Predictions of a model fitted to DFT for materials that may not exist (not simulated directly).

ML-r2SCAN gives a largely disordered TaLu gate electrode on a-ZrO2, with 7 interfacial O atoms per nm² (remark: a learned potential made the glass; this method failed a lab check) an effective gate work function φm,eff of 3.47 eV. ML-r2SCAN predicts that a La3Al gate electrode on a-Al2O3 (remark: a learned potential made the glass; this method failed a lab check) has an effective gate work function φm,eff of 3.38 eV.